formula, functional, remark, formation energy [eV/atom]
non-crystalline Al2O3-B2O3 (molar ratio 58:42), ML-r²SCAN+rVV10, a learned potential made the glass, -2.9
non-crystalline Si39Fe35P17B9, ML-r2SCAN, a learned potential made the glass, 0.0
non-crystalline TeO2-BaO (molar ratio 78:22), ML-r²SCAN+rVV10, a learned potential made the glass, -1.5
amorphous Ta63Cu19Pb18 oxide, ML-r²SCAN+rVV10, a learned potential made the glass, -2.6
"non-crystalline SiO2–Ga2O3–SrO (74 mol% SiO2, 15.6 mol% Ga2O3, 10.4 mol% SrO)", ML-r²SCAN+rVV10, a learned potential made the glass, -2.7
non-crystalline GeO2-ZnO (molar ratio 83:17), ML-r²SCAN+rVV10, a learned potential made the glass, -1.7
"non-crystalline Ta2O5–ZrO2–SiO2–SrO (29 mol% Ta2O5, 34.8 mol% ZrO2, 25.8 mol% SiO2, 10.3 mol% SrO)", ML-r²SCAN+rVV10, a learned potential made the glass, -3.2
non-crystalline As49Se22Ta19Te10, ML-r²SCAN+rVV10, a learned potential made the glass, -0.3